Surrogate-model predictions

crystal  space group  system  theory  remark  result
α-quartz SiO2  P3221  nearest-neighbour pair of P on the Si sublattice and Sr occupying one Si site  ML-estimated HSE06  -  binding energy (positive if they attract) (P_Si(+1) + Sr_Si(0) → P_Si–Sr_Si(+1)) 1.19 eV
Ta  -  diffusing F interstitials, bcc  surrogate r2SCAN  -  rate-limiting migration barrier 0.8 eV
crystalline InGaZnO4, with Ga and Zn ordered in rows  -  B_In substitution paired with magnesium in place of one zinc atom  ML-estimated HSE06  -  complex binding energy for total charge 0 0.12 eV
wurtzite AlN  -  Sb-on-Al substitution and C at an interstitial site on neighbouring sites  ML-HSE06  -  energy lowering upon pairing, Sb_Al(+2) + C_i(+1) → Sb_Al–C_i(+3) -1.14 eV
monoclinic HfO2  -  substitutional Br on the O sublattice next to Ti at a Hf site  ML-HSE06  -  neutral binding energy 2.51 eV
2H-MoS2  P63/mmc  C_S substitution beside As on the S site  surrogate HSE06  shallow levels aren't counted  -1/-2 level, VBM-referenced 1.3 eV
wurtzite GaN  -  Ge on Ga's site next to interstitial O  ML-predicted HSE06  shallow levels aren't counted  E(+1/-1) − E_VBM 2.19 eV
alpha-Al2O3  -  extra, interstitial Mn atom next to an O atom at an interstitial site  surrogate HSE06  shallow levels aren't counted  position of the +2/+1 level above the VBM 2.78 eV
rhombohedral LaAlO3  -  Fe at a site normally held by La adjacent to the Fe_Al substitutional defect  surrogate HSE06  -  fixed-charge binding energy for Fe_Al(0) + Fe_La(-1) → Fe_Al–Fe_La(-1) 0.31 eV
bulk hexagonal BN  -  Cl occupying one N site with the C_B substitutional defect as its nearest neighbour  ML-estimated HSE06  -  binding energy (positive if they attract) (C_B(0) + Cl_N(+1) → C_B–Cl_N(+1)) 2.6 eV
SiC  -  Cu_C with a neighbouring V_C [+1], 4H  estimated r2SCAN  -  migration barrier 3.78 eV
rutile SnO2  -  boron in place of one tin atom next to fluorine substituting for oxygen  ML-HSE06  -  neutral-state association energy 3.1 eV
monoclinic ZrO2  -  C on O's site next to Zn on Zr's site  ML-predicted HSE06  -  fixed-charge binding energy (q = 0) 2.38 eV
B4 ZnO  -  In_Zn-Mo_Zn complex  ML-HSE06  -  binding energy (positive if they attract) (In_Zn(+1) + Mo_Zn(+1) → In_Zn–Mo_Zn(+2)) -0.41 eV
orthorhombic Si2N2O  -  substitutional Ge on the Si site and a single P atom replacing Si on neighbouring sites  ML-predicted HSE06  -  binding energy (positive if they attract) (between neutral defects) 0.67 eV
bixbyite In2O3  -  Ni_int in charge state 0  ML-predicted r2SCAN  -  energy barrier for diffusion (excluding formation) 0.93 eV